Estimates, from a fitted model

For each compound: ML-estimated linear thermal expansion coefficient [ppm/K]; ML-estimated volume modulus [gigapascals]; ML-estimated Debye temperature [K]
Al4GeC4: 7.4, 167, 722
Y0.95Tb0.05Br3: 23.1, 16.0, 151
Hf(WSe4)2: 10.9, 23.9, 160
Si3Ni4Se: 12.7, 140, 390
Na0.99Fe0.72Co0.28Sb2: 22.4, 42.9, 222
Eu0.18Pt4Sb12Yb0.12: 10.6, 94, 212
GaP4HO12: 14.5, 39.7, 445
Br0.2Cl0.8K: 38.5, 17.6, 214
TiRu3O8: 6.5, 248, 571
MgC2O5: 14.7, 62, 544
SrCoSeO4: 15.3, 60, 337
KBi0.8La0.2O2: 18.5, 38.1, 233
Fe1.63Rh0.37: 10.5, 161, 391
CaO0.94S0.06: 13.2, 108, 619
Hf0.8Ni0.2C0.96 (Fm-3m): 8.1, 248, 534
Ti3Si0.64Ge0.36C2: 9.3, 174, 745
RbPd0.04Cl0.96 (Fm-3m): 37.2, 15.8, 166
NaGaCr2O8: 16.9, 43.6, 381
Fe1.04Te0.85Se0.15: 17.5, 36.1, 196
Na2PdAu2: 24.4, 64, 198
BaCs0.6Li0.4F2.8O0.1: 30.4, 45.6, 261
Tb(FeO2)3: 9.2, 169, 495
Y2GeP0.05As0.95: 11.5, 82, 346
Ta2Ge: 7.8, 211, 345